Values estimated by a neural network (not first-principles results).

According to ML-r2SCAN+U, Al₃YCaO₇ (P2₁) has a predicted minimum direct energy gap of 5.07 eV.
At the ML-r2SCAN meta-GGA level, SnPdCa₃ (Fmmm) shows an Im ε_inter at ħω = 3 eV of 6.84.
According to ML-r2SCAN+U, NiRbPO₄ (P2₁/c) has a separation between the lowest conduction band and the next one of the same spin of 0.01 eV.
At the ML-r2SCAN meta-GGA level, C₁₁H₁₂N₂O₄S (P1̄) shows an E_g (r2SCAN, no SOC) of 2.56 eV.